Machine-learning estimates, not calculations

Crystal, Symmetry, Case, Functional, Result
cubic diamond (C), -, barium-iron pair (Ba_C–Feᵢ), estimated HSE06, "E_bind ((Ba_C-Feᵢ)′ from Ba_C′′ + Feᵢ•, > 0 is attractive) 3.88 eV"
zinc-blende ZnS, F-43m, B on Zn's site next to Cd on Zn's site, ML-HSE06, "E_bind (EF at the VBM, > 0 is attractive) 0.11 eV"
rutile SnO₂, P4₂/mnm, phosphorus-antimony pair (P_O–Sb_Sn), ML-estimated HSE06, "E_bind (neutral pair from neutral constituents, > 0 is attractive) 1.38 eV"
2H-WS₂, -, substitutional silicon impurity at the tungsten site complexed with an interstitial vanadium atom, estimated HSE06, "E_bind ((Si_W-vanadiumᵢ)× from Si_W′′ + vanadiumᵢ••, > 0 is attractive) 2.52 eV"
4H-SiC, -, cobalt-magnesium pair (Co_C–Mg_Si), ML-estimated HSE06, "E_bind ((Co_C-Mg_Si)′′ from Co_C× + Mg_Si′′, > 0 is attractive) 0.8 eV"
alpha-Al₂O₃, -, fluorine-iron pair (F_O–Feᵢ), ML-HSE06, "E_bind ((F_O-Feᵢ)• from F_O• + Feᵢ×, > 0 is attractive) 0.39 eV"
GaN, -, boron-copper pair (B_Ga–Cu_Ga), ML-HSE06, "E_bind (EF at the CBM, > 0 is attractive) 0.16 eV"
InGaZnO₄, P2/m, "hafnium-sodium pair (Hf_In–Na_Zn), ordered alloy phase", surrogate HSE06, "E_bind ((Hf_In-Na_Zn)• from Hf_In• + Na_Zn×, > 0 is attractive) 0.18 eV"
Si, -, palladium-chromium pair (Pd_Si–Crᵢ), ML-estimated HSE06, "E_bind (neutral pair from neutral constituents, > 0 is attractive) 1.64 eV"
zinc-blende SiGe, F-43m, "K on Ge's site next to a vacancy of Ge, an ordered alloy", surrogate HSE06, "E_bind (EF at the CBM, > 0 is attractive) 1.38 eV"
CdTe, -, silicon-sodium pair (Si_Cd–Naᵢ), ML-HSE06, "E_bind (neutral pair from neutral constituents, > 0 is attractive) 0.25 eV"
low quartz (SiO₂), -, lithium-copper pair (Li_Si–Cuᵢ), surrogate HSE06, "E_bind (EF at midgap, > 0 is attractive) 3.93 eV"
HfSiO4, I41/amd, Mg on Hf's site next to Zn on Hf's site, estimated HSE06, "E_bind (EF at midgap, > 0 is attractive) -1.21 eV"
beta-Si₃N₄, P6₃/m, phosphorus-sodium pair (P_Si–Naᵢ), ML-estimated HSE06, "E_bind (neutral pair from neutral constituents, > 0 is attractive) 3.48 eV"
α-SnO, P4/nmm, Na on Sn's site next to interstitial Be, ML-estimated HSE06, "E_bind (EF at midgap, > 0 is attractive) 0.9 eV"
2H-WSe₂, -, oxygen-tin pair (O_Se–Sn_W), ML-predicted HSE06, "E_bind ((O_Se-Sn_W)′ from O_Se× + Sn_W′, > 0 is attractive) 0.29 eV"
monoclinic ZrO₂, P2₁/c, chlorine-rhenium pair (Cl_O–Re_Zr), surrogate HSE06, "E_bind (Fermi level at the host's own trapped hole's level, > 0 is attractive) -1.1 eV"
ZnO, -, hafnium-zinc pair (Hf_Zn–Zn_O), ML-predicted HSE06, "E_bind ((Hf_Zn-Zn_O)•••••• from Hf_Zn•• + Zn_O••••, > 0 is attractive) -2.37 eV"
HfZrO4, Pc, "Y on Hf's site next to interstitial O, an ordered alloy", estimated HSE06, "E_bind ((Y_Hf-Oᵢ)•• from Y_Hf× + Oᵢ••, > 0 is attractive) 0.67 eV"
bixbyite In₂O₃, Ia3̄, fluorine-nitrogen pair (Fᵢ–Nᵢ), ML-predicted HSE06, "E_bind ((Fᵢ-Nᵢ)′′ from Fᵢ′ + Nᵢ′, > 0 is attractive) 0.04 eV"
GaAs, -, fluorine-carbon pair (F_As–Cᵢ), ML-HSE06, "E_bind ((F_As-Cᵢ)• from F_As• + Cᵢ×, > 0 is attractive) 1.94 eV"
GaSb, -, aluminum-manganese pair (Al_Ga–Mn_Ga), ML-predicted HSE06, "E_bind ((Al_Ga-Mn_Ga)′ from Al_Ga× + Mn_Ga′, > 0 is attractive) 0.03 eV"
tetragonal SrTiO₃, I4/mcm, silicon-hydrogen pair (Si_Ti–Hᵢ), estimated HSE06, "E_bind (neutral pair from neutral constituents, > 0 is attractive) 0.08 eV"
rutile GeO₂, P4₂/mnm, cadmium-antimony pair (Cd_Ge–Sb_Ge), ML-predicted HSE06, "E_bind (EF at the VBM, > 0 is attractive) -0.02 eV"